Crystal, Functional, Remark, n-type Schottky barrier height [eV]
HfAl3/diamond(001) Schottky junction, ML-r²SCAN with HSE06 band edges, this method failed a lab check, 4.1
LaTe/CdZnTe2(001) Schottky junction, ML-r²SCAN with HSE06 band edges, this method failed a lab check, 0.4
CuTe/diamond(111) Schottky junction, ML-r²SCAN with HSE06 band edges, this method failed a lab check, 4.0
VPt/ZnTe(001) Schottky junction, ML-r²SCAN with HSE06 band edges, this method failed a lab check, 1.4
HfGa3/AlGaN2(0001) Schottky junction, ML-r²SCAN with HSE06 band edges, this method failed a lab check, 1.3
LaCo5/CdS(10-10) Schottky junction, ML-r²SCAN with HSE06 band edges, this method failed a lab check, -0.1
TiSb/6H-SiC(000-1) Schottky junction, ML-r²SCAN with HSE06 band edges, this method failed a lab check, 0.9
Hf3Rh5/GaN(000-1) Schottky junction, ML-r²SCAN with HSE06 band edges, this method failed a lab check, 1.1